Properties predicted by machine learning for real and hypothetical materials (not calculations).

[ML-hybrid DFT (HSE06)] glassy Si₀.₅₁La₀.₄₉O₁.₂₇₆N₀.₃₁₉ (remark: a learned potential made the glass): estimated E_g including tail states = 4.49 eV
[ML-DFT (r2SCAN)] AgCrHfS4 (P2/m): compression modulus = 56 GPa
[ML-r2SCAN+rVV10] Ir₂Pd₂S₅ (R3̄m): compression modulus = 119 GPa
[ML-r2SCAN+rVV10] (001) CaIn₂Te₄Y surface (P2/m): specific surface energy = 0.37 J/m²
[an ML model of the study of adsorption in HSE06 (starting from r2SCAN's structures)] (001) As₂H₂La surface (P4/nmm): HSE06 adsorption energy of O = 0.31 eV
[ML-DFT (r2SCAN)] Mg4CrInAu2 (Fmm2): compression modulus = 69 GPa
[ML-RPBE] Fe10Se3 (R-3m), (0001) surface: energy of hydrogen adsorption with the revised Perdew–Burke–Ernzerhof (RPBE) functional = 0.01 eV
[ML-DFT (r2SCAN)] B₄CaNi₂ (Immm): ω_p = 3.75 eV